Estimates, from a fitted model

Specification: ML-estimated Debye temperature Θ_D of P5Al4, 632 kelvin